Formula  Symmetry  Theory  Colour CIELAB (L*)
Mg8Al8GaSn4Bi  C2/m  ML-r2SCAN  88.6
Ce4Sb2AsN2  C2/m  ML-r²SCAN+rVV10  70.3
Ca2LaAl3  Cmmm  ML-r2SCAN  82.8
Y4AsTe3  Cmmm  ML-r2SCAN  52.0
Zr8Ni3Cu  P4/mmm  ML-r2SCAN  81.3
HfCoSn5  P4/mmm  ML-r2SCAN  81.4
YNi4Rh4  I4/mmm  ML-r2SCAN  84.3
Zr3AuZn2  P4/mmm  ML-r2SCAN  78.8
La3Th2Zn3InSb7  R3  ML-r²SCAN+rVV10  73.9
Ca5Sm2Al3Si5  P-3  ML-r2SCAN  72.9
Mg6PdIn3  P21/m  ML-r2SCAN  92.0
Nb2WAu  P4/nmm  ML-r2SCAN  81.1
LaY3US4  Fm-3m  ML-r2SCAN  75.3
MgPd5  P-62m  ML-r2SCAN  82.8
Al3Re2SiB3Mo6  P4mm  ML-r2SCAN  77.6
ScTa4Ag5  P4/mmm  ML-r2SCAN  78.7
La3AlNi2Ge3Pd2Pt  R3  ML-r2SCAN  74.1
Rb2Ni2Li3  C2/m  ML-r2SCAN  73.5
Zn2Ni4Pd3Pt  P4/mbm  ML-r2SCAN  83.7
Ga4Sn  C2/m  ML-r2SCAN  91.7
La2Mo2Si2C  C2/m  ML-r2SCAN  75.2
Mg3PdRhPb  P42/nnm  ML-r²SCAN+rVV10  86.3
CaYPtAu  Amm2  ML-r2SCAN  71.8
Dy3Ta4InGeC2N2  P-6m2  ML-r2SCAN  75.0